Take the ML-estimated Poissons ratio of RbMg2Cl5 to be 0.26.